Q: What does ML-DFT (r2SCAN) give for a (111)-oriented GdNbO4 surface (space group Pnna)?
A: The surface energy is 1.11 J/m2.

Task: estimate the ML-r²SCAN+U+rVV10 result for KFeBr4 (space group Pnna).
Answer: mean electron mass 29 m_e

Q: What does ML-hybrid DFT (HSE06) give for ZnIn3N4 (space group Amm2)?
A: The predicted band gap is 0.00 eV.

Task: estimate the ML-hybrid DFT (HSE06) result for a (110)-oriented MnV4O12 surface (space group P1) (from the bulk band edges).
Answer: ionization energy 9.65 eV

Task: estimate the ML-DFT (r2SCAN) result for amorphous Ga43Si39Sr18 oxide (remark: a learned potential made the glass).
Answer: static dielectric constant 8.2

Q: What does ML-DFT (r2SCAN) give for TaNbGaC (space group P63mc)?
A: The shear modulus is 117 GPa.

Task: estimate the ML-DFT-PBEsol result for a (110)-oriented CaSnAg2 surface (space group I4/mmm).
Answer: work function 3.46 eV

Q: What does ML-r²SCAN with HSE06 band edges give for the V4As3/β-Ga2O3(001) interface (remark: this method failed a lab check)?
A: The electron barrier is 0.43 eV.

Q: What does ML-r²SCAN+rVV10 give for H27C21BrO7 (space group R-3)?
A: The predicted band gap is 3.90 eV.

Task: estimate the ML-DFT (r2SCAN) result for a (110)-oriented Ir14Ni surface (space group P42/mnm).
Answer: work function 5.21 eV

Q: What does ML-DD-r²SCANH with spin-orbit coupling give for Li2GaF5 (space group I4/m)?
A: The predicted band gap is 11.26 eV.

Q: What does ML-DD-RSH-CAM give for Cl on O's site in Ga2O3 (space group Pbcn) (remark: further charges may be stable)?
A: The transition level above valence band (+1/0) is 5.34 eV.

Task: estimate the ML-DFT (r2SCAN) result for the Ir–Bi antisite pair in Ir-Bi compound Ir5Bi7 (space group R-3m, no. 166) (charge: 0).
Answer: energy to exchange two nearby atoms 2.82 eV

Task: estimate the ML-r²SCAN with HSE06 band edges result for NbC on ZnO(0001) (remark: this method failed a lab check).
Answer: electron barrier -0.29 eV

Q: What does ML-r²SCAN+D3 give for a-Ge31Te45Se10S14 (at.%) (remark: a learned potential made the glass)?
A: The formation energy is -0.04 eV/atom.

Q: What does ML-hybrid DFT (HSE06) give for Co_Mg in SrMg3SiN4 (space group I41/a) (remark: further charges may be stable)?
A: The transition level above valence band (0/-1) is 2.77 eV.